- (0 1 0) GaSmCaO₄ surface (Pnma), from the bulk band edges: ML-DFT (r2SCAN) (remark: 4f levels left out) ionisation energy 5.56 eV
- SrC(PO4)2 (C2/m), (11-2) surface, from the bulk band edges: ML-DFT (r2SCAN) ionisation energy 8.17 eV
- (11-22) RuFeCaO₆ surface (P312), from the bulk band edges: ML-r2SCAN+U ionisation energy 6.51 eV
- (0 1 0) CoGeTe surface (Pbca), from the bulk band edges: ML-DFT (r2SCAN) ionisation energy 5.09 eV
- (2 0 1) BaO surface (Pbcm), from the bulk band edges: ML-r2SCAN+rVV10 ionisation energy 3.20 eV
- (1 0 0) InBiTe surface (C2/m), from the bulk band edges: ML-r2SCAN+rVV10 ionisation energy 4.82 eV
- BaNiCr2O8 (R-3), (10-11) surface, from the bulk band edges: ML-hybrid DFT (HSE06) ionisation energy 8.07 eV
- (10-11) GdKSe₂ surface (R-3m), from the bulk band edges: ML-hybrid DFT (HSE06) ionisation energy 4.92 eV
- (10-10) Li₂GeS₃ surface (P6₁), from the bulk band edges: ML-DFT (r2SCAN) ionisation energy 6.10 eV
- Ag2CdSnSe4 (I-42m), (001) surface, from the bulk band edges: ML-hybrid DFT (HSE06) ionisation energy 5.50 eV
- (1 0 0) AlLi₅Si₂O₈ surface (C2), from the bulk band edges: ML-hybrid DFT (HSE06) ionisation energy 7.28 eV
- (0 4 1) YSeF surface (Cmcm), from the bulk band edges: ML-DFT (r2SCAN) ionisation energy 5.90 eV